| crystal | space group | case | theory | E_form [eV] |
|---|---|---|---|---|
| Co3Al2Si3O12 | Ia-3d | neutral O vacancy, O-rich | ML-r2SCAN+U | 6.1 |
| PbAlO(GdO3) | Pnma | neutral O vacancy, O-rich | ML-r2SCAN | 5.2 |
| Au3P4Sc2 | P4/mmm | neutral vacant phosphorus site, P-rich | ML-r2SCAN | 0.1 |
| AlAs3Mn3 | P42/mnm | neutral vacant aluminum site, Al-rich | ML-r2SCAN+rVV10 | 1.6 |
| AlPd2Zn | Fm-3m | neutral vacant palladium site, Pd-rich | ML-LDA | 1.4 |
| La4Cu6MnS10 | P-1 | neutral Mn vacancy, Mn-rich | ML-r2SCAN | 1.9 |
| LiSbSe2 | P21/c | neutral Sb vacancy, Sb-rich | ML-r2SCAN+rVV10 | 2.1 |
| NiCuPt2 | I4/mmm | neutral Cu vacancy, Cu-rich | ML-r2SCAN | 1.3 |
| La7SnTa7MoO32 | P1 | neutral Ta vacancy, Ta-rich | ML-r2SCAN | 8.7 |
| Ba4SiAg4Sb2Se5 | P-1 | neutral Se vacancy, Se-rich | ML-r2SCAN+rVV10 | 3.2 |
| Ca27O25Se2 | Immm | neutral vacant oxygen site, O-rich | ML-r2SCAN | 7.1 |
| Cu2Nb2O7 | C2/c | neutral vacant oxygen site, O-rich | ML-r2SCAN | 3.0 |
| H7OsRb3 | P42/mnm | neutral vacant rubidium site, Rb-rich | ML-r2SCAN | 2.1 |
| BeCdSe | P21/m | neutral vacant selenium site, Se-rich | ML-r2SCAN+rVV10 | 3.3 |
| BeFe2In9Pt2Sc3 | P31m | neutral vacant indium site, In-rich | ML-r2SCAN | 0.9 |
| In(SeH)Se | Pna21 | neutral Se vacancy, Se-rich | ML-r2SCAN+rVV10 | 1.3 |
| Cu2In9Y3 | Immm | neutral vacant copper site, Cu-rich | ML-r2SCAN | 0.2 |
| O7Pa2Pb2 | Cmmm | neutral vacant oxygen site, O-rich | ML-r2SCAN | 4.4 |
| Fr2GeMg2Te | R-3m | neutral vacant tellurium site, Te-rich | ML-r2SCAN+rVV10 | 4.1 |
| EuRuSi2 | P21/m | neutral vacant europium site, Eu-rich | ML-r2SCAN | 3.5 |
| AlF5Na2 | Cmcm | neutral vacant fluorine site, F-rich | ML-r2SCAN | 6.6 |
| CaO4Se | C2/m | neutral vacant selenium site, Se-rich | ML-r2SCAN | 6.2 |
| B3CuMo | Cmce | neutral vacant copper site, Cu-rich | ML-r2SCAN | 0.5 |
| Ca7ZnPt2O12 | C2 | neutral O vacancy, O-rich | ML-r2SCAN | 3.1 |